This document contains no calculations or measurements, only machine-learned estimates of what each named method would give. Some random noise has been added.

For a single Na interstitial at the Si(100) face beneath a layer of BaSi6 (remark: an idealized interface), the interface segregation energy expected from ML-r2SCAN is about -2.4 eV.
For C at an interstitial site at an interface site in the LaSi2 (ThSi2 type)/Ge(100) stack (remark: an idealized interface), the ML-r2SCAN energy of segregation (dopant at the optimal interface site minus dopant in the semiconductor) is -2.3 eV.
We consider an extra Li atom between lattice sites at the buried interface of Er5Si3-covered SiGe(100) (remark: an idealized interface), for which the ML-r2SCAN energy of segregation (dopant at the optimal interface site minus dopant in the semiconductor) is -0.9 eV.
In ML-HSE06, the binding energy (neutral defects, positive means attraction) associated with the (Mn_i + Ta_i) complex in anatase TiO2 is -0.2 eV.
System: the Cu–N complex (Cu_i–N_i) in wurtzite beryllium oxide (P63mc, #186); functional: ML-HSE06; binding energy of the complex (neutral defects, > 0 is attractive): about 6.3 eV.
We consider substitutional In on the Si site at the junction of ErSi and Si(110) (remark: an idealized interface), for which the ML-r2SCAN solute segregation energy (energy with the dopant at its preferred interface site less that with it in the semiconductor) is about -0.51 eV.
Q: What is the ML-r2SCAN relaxed work of separation for the Pd(001)/HfO2(111) (baddeleyite structure) boundary decorated with a sheet density of 1.0e15 H atoms per cm² (remark: not checked against measurements)? A: 0.41 J/m2.
In the ML-HSE06 description of Si on O's site next to interstitial Cl in ceria (CeO2) (Fm-3m), the binding energy (positive if they attract) (between neutral defects) is 0.97 eV.
What does ML-r2SCAN give for the work of separation (relaxed separated slabs minus the joined interface, per unit area, with the impurity on its preferred side) of the In(101)/SrMoO3(110) (cubic perovskite type) junction incorporating C impurities at 3.6e14 cm⁻² (remark: not checked against measurements)? 0.57 J/m2.
When Ge on C's site next to interstitial Mn in C (Fd-3m) is treated with ML-HSE06, the binding energy (positive if they attract) (between neutral defects) is about 1.2 eV.
ML-r2SCAN | the Rh(001)-on-LiNbO3(11-20) (lithium niobate type) interface carrying an amount of S equivalent to 0.82 ML (remark: not checked against measurements) | work of separation after relaxation | about 0.1 J/m2
The ML-HSE06 functional places the binding energy Eb (neutral pair from neutral constituents, energy released on pairing) for As on Si's site next to Li on Ge's site in zinc-blende SiGe (F-43m, an ordered alloy) at about 2.6 eV.
System: Ga2O3(100) (β-gallia structure) coated with Os(0001), with F at an areal density of 8.5 nm^-2 at the boundary (remark: not checked against measurements); functional: ML-r2SCAN; relaxed separation energy per unit area: 0.19 J/m2.
We report the ML-HSE06 binding energy Eb (energy released on pairing) for neutral defects for a pair made of oxygen at an interstitial site and a barium atom occupying a silicon lattice site in zinc-blende GeSi (an ordered alloy) as 1.6 eV.
Question: For the Al(111)/MgF2(110) (rutile type) stack with O at 3.8 atoms per nm² between the layers (remark: this method failed a lab check: a work of adhesion's change between two substrates), what is the relaxed separation work (lower of the values for leaving the impurity on the film or on the substrate) in ML-r2SCAN+rVV10? Answer: about 0.5 J/m2.
Method: ML-r2SCAN; property: relaxed interfacial work of separation; structure: In(101)/HfO2(001) (tetragonal zirconia structure) with F at 2.1 atoms per nm² between film and substrate (remark: not checked against measurements); value: 0.7 J/m2.
